However they are worded, all statements below give machine-learned estimates of the named method's results, not calculations or measurements. Some random noise has been added.

Modelling Ge containing the Ti_i defect attached to a monovacancy with four As substituted in its first shell (remark: all defects neutral) with ML-HSE06, one finds that the binding energy of the added interstitial is 1.6 eV.
We consider a complex of the Sb_Ge substitutional defect and one Au atom in an interstitial position at nearest-neighbour separation in germanium, for which the ML-HSE06 defect-pair binding energy (all species neutral, positive for attraction) is 0.4 eV.
The entry for the nearest-neighbour pair of La at a site normally held by Ge and a single Ge vacancy in SiGe, ordered as zinc blende (the real alloy is random) (remark: all defects neutral) records the ML-HSE06 pairwise binding energy as 3.26 eV.
Estimated total binding energy (fully separated minus clustered, neutral charge states throughout) for a complex of one vacancy and four In on adjoining lattice sites in germanium (ML-HSE06): 4.1 eV.
The ML-HSE06 data give the stepwise interstitial binding energy for an extra Fe atom between lattice sites bound to the vacancy-centred Bi4V cluster in germanium (remark: all defects neutral) as 0.9 eV.
For a defect pair in SiGe, ordered as zinc blende (the real alloy is random) with an extra Ta atom between lattice sites next to substitutional Zn on the Si site, the ML-HSE06 pair stabilization energy (energy saved by combining two neutral defects into a neutral complex) is 1.59 eV.
Method: ML-HSE06; property: neutral-pair binding energy (positive when the pair is more stable than its separate neutral parts); structure: a single B atom replacing Si in the first coordination shell of the N interstitial in SiGe, ordered as zinc blende (the real alloy is random); value: 1.0 eV.
The entry for the vacancy-dopant cluster Zn2Mg2V in Ge (Fd-3m) (remark: all defects neutral) records the ML-HSE06 total vacancy-dopant binding energy as about 4.4 eV.
The predicted neutral-interstitial binding energy for the complex formed when the Mo interstitial joins a complex of one vacancy and four Mg on adjoining lattice sites in Ge (Fd-3m), using ML-HSE06, is 2.0 eV.
